crystal & symmetry & system & theory & result \\
\hline
Fe & P63/mmc & dilute Pd impurity & ML-r²SCAN & solution energy E_sol (elemental solute reference) 0.18 eV \\
Ba2Zn(BO3)2 & C2/c & - & ML-HSE06 & ε_inf 3.05 \\